Task: estimate the ML-r2SCAN+rVV10 and r2SCAN result for Ba5Hf4Se13 (I4/mmm).
Answer: electron Fröhlich coupling constant 1.4

Q: What does ML-r2SCAN+rVV10 give for LaY4Sb5 (Pmna, No. 53)?
A: The atomic volume is 31 Å³ per atom.

Task: estimate the ML-r²SCAN result for Ca3In2Au2Si4 (Immm).
Answer: predicted band gap in the presence of spin-orbit coupling 0.0 eV

Task: estimate the ML-r²SCAN result for Sr2AuO2Cl (R-3m).
Answer: electron Fröhlich coupling constant 3.0